formula	symmetry	case	functional	remark	result
monoclinic Sr2BSe4	P21/m, monoclinic	-	ML-r2SCAN+rVV10	-	transverse sound speed 2.08 km/s
cubic Tm2Hf21Mo7N29	Pm-3m, cubic	-	ML-r2SCAN meta-GGA	4f moments left out	net moment 0.000 μB per atom
tetragonal InScSb2	P-4m2, tetragonal	-	ML-HSEsol, of the electrons alone, at long wavelengths	-	refractive index 3.31
Cd4SeS3	R3m	I on Se's site, in the growth that favours it most	ML-r2SCAN+rVV10 with HSE06 band edges	further charges may be stable	formation energy with Fermi level at valence band top (charge -1) 3.58 eV